MnB2O4 in Fd-3m / ML-r2SCAN+U and HSE06 / frequency of the strongest IR mode 810 1/cm
AgNa3C2N4 in C2/m / ML-r2SCAN / frequency of the strongest IR mode 2100 1/cm
Sr2YbSbO6 in Fm-3m / ML-r2SCAN and PBEsol+U / frequency of the strongest IR mode 547 1/cm
Ag2HgSnSeS3 in Cm / ML-r2SCAN / frequency of the strongest IR mode 301 1/cm
ytterbium oxysulfide (Yb2O2S) in P-3m1 / ML-PBEsol+U / frequency of the strongest IR mode 360 1/cm
Co3Ti4Ba4O15 in P21 / ML-r2SCAN+U and HSE06 / frequency of the strongest IR mode 308 1/cm
ordered MgSn0.5Si0.5P2 in I-4 / ML-r2SCAN / frequency of the strongest IR mode 443 1/cm
Co3Ca2O8 in P-1 / ML-r2SCAN+U and HSE06 / frequency of the strongest IR mode 539 1/cm
NiBiCaO5 in P21/c / ML-r2SCAN+U and HSE06 / frequency of the strongest IR mode 527 1/cm
TmScY2O6 in P21 / ML-r2SCAN / frequency of the strongest IR mode 343 1/cm
GaLa3O6 in Cmc21 / ML-r2SCAN / frequency of the strongest IR mode 279 1/cm
Sb2Te5 in C2/m / ML-r2SCAN+rVV10 and r2SCAN / frequency of the strongest IR mode 72 1/cm
Tl3Si2GeIr3S12 in Pna21 / ML-r2SCAN / frequency of the strongest IR mode 470 1/cm
CrNdTe3 in Pnma / ML-r2SCAN and PBEsol+U / frequency of the strongest IR mode 175 1/cm
CuAsPO6 in P-1 / ML-r2SCAN and HSE06 / frequency of the strongest IR mode 911 1/cm
Ca2Sc2Mn3H3Rh2O16 in P212121 / ML-r2SCAN+U and HSE06 / frequency of the strongest IR mode 2286 1/cm
Cd6Mn3Te7Se2 in P1 / ML-r2SCAN+rVV10 and r2SCAN / frequency of the strongest IR mode 174 1/cm
Pd3MgCaSe8 in R-3m / ML-r2SCAN+U and HSE06 / frequency of the strongest IR mode 228 1/cm
MgZn2TeO6 in C2/c / ML-r2SCAN+U and HSE06 / frequency of the strongest IR mode 507 1/cm
LiSrBO3 in P21/c / ML-r2SCAN / frequency of the strongest IR mode 1282 1/cm
WLaYO6 in P-31c / ML-r2SCAN / frequency of the strongest IR mode 344 1/cm
bastnäsite (cerium fluorocarbonate) / ML-r2SCAN+U and HSE06 / frequency of the strongest IR mode 1437 1/cm
cesium dihydrogen arsenate (CsH2AsO4) in P21 / ML-r2SCAN / frequency of the strongest IR mode 2895 1/cm
La3Te2Se6O3 in P21212 / ML-r2SCAN+rVV10 and r2SCAN / frequency of the strongest IR mode 375 1/cm